Estimates for ideal, clean interfaces

Crystal; Theory; Remark; Work of separation [J/m²]
NbSb2(10-1) on a Mo5Ge3(101) substrate; ML-estimated r²SCAN+rVV10; -; 2.1
BaAgSb(10-10) on a Sr2SnS4(010) substrate; ML-estimated r²SCAN+rVV10; -; 0.9
ErMg(100) on a trigonal La2O3(01-11) substrate; ML-estimated r²SCAN+rVV10; this method failed a lab check: work of separation; 1.5
Ta2AlC(0001) on a ScTaO4(010) substrate; ML-estimated r²SCAN+rVV10; this method failed a lab check: work of separation; 1.9
LaCuO3(11-20) on a cubic GeTe(100) substrate; ML-estimated r²SCAN+rVV10; this method failed a lab check: work of separation; 1.7
VTc(100) on an AuI(001) substrate; ML-estimated r²SCAN+rVV10; this method failed a lab check: work of separation; 1.5
TaAs2(20-1) on a CuInO2(01-12) substrate; ML-estimated r²SCAN+rVV10; this method failed a lab check: work of separation; 1.1
HfSi2(010) on a SiO2(001) (P41212) substrate; ML-estimated r²SCAN+rVV10; this method failed a lab check: work of separation; 3
In(101) on a CsGeI3(11-20) substrate; ML-estimated r²SCAN+rVV10; this method failed a lab check: work of separation; 0.2
I4/mmm Mn2Au(110) on Fm-3m K2SiF6(111); ML-estimated r²SCAN+rVV10; this method failed a lab check: work of separation; 0.2
MoP(10-10) on a GaF3(01-12) substrate; ML-estimated r²SCAN+rVV10; this method failed a lab check: work of separation; 0.4
Ca(001) on ThO2(110) (fluorite structure); ML-estimated r²SCAN+rVV10; this method failed a lab check: a work of adhesion's change between two substrates; 0.8
F-43m InP(111)B on R-3m NaInSe2(01-12); ML-estimated r²SCAN+rVV10; -; 0.9
R-3c GaF3(10-14) on I23 Bi12GeO20(110); ML-estimated r²SCAN+rVV10; -; 1
Hf5Si3(10-11) on a Pt(110) substrate; ML-estimated r²SCAN+rVV10; -; 5.8
P63/mmc Ti(0001) on Pnma ZrGe(110); ML-estimated r²SCAN+rVV10; -; 3.3
R-3m Cs2O(10-14) on R-3m Ba3Nb2O8(01-12); ML-estimated r²SCAN+rVV10; -; 0.8
Ti(10-10) on an Au(111) substrate; ML-estimated r²SCAN+rVV10; -; 4.1
hexagonal BN(0001) on a SnS2(0001) substrate; ML-estimated r²SCAN+rVV10; -; 0.3
Pt3Si(11-1) on a ThTe(111) substrate; ML-estimated r²SCAN+rVV10; -; 4.6
Ag(110) on a Bi2O2S(110) substrate; ML-estimated r²SCAN+rVV10; this method failed a lab check: work of separation; 0.8
FePt(100) on a LaMg(111) substrate; ML-estimated r²SCAN+rVV10; -; 3.4
NiB(010) on a hexagonal Si3N4(10-10) substrate; ML-estimated r²SCAN+rVV10; this method failed a lab check: work of separation; 1.9
SiTe2(0001) on a TaTe2(20-1) substrate; ML-estimated r²SCAN+rVV10; -; 0.4